Output of a DFT surrogate for materials that may not exist (not first-principles results).

ErPd2Ge2 (space group I4/mmm) by ML-r²SCAN → average imaginary part of the interband relative permittivity (800–2500 nm) 25.8